Crystal, Theory, Remark, Static dielectric constant
a-Zr0.44Al0.36Ta0.2Ox, ML-DFT (r2SCAN), a learned potential made the glass, 17.3
a-Sr0.67Zr0.33Ox, ML-DFT (r2SCAN), a learned potential made the glass, 15.6
amorphous Ge43Si35Se22, ML-DFT (r2SCAN), a learned potential made the glass, 16.4
a-Te0.69In0.13Se0.13Si0.05, ML-DFT (r2SCAN), a learned potential made the glass, 27.7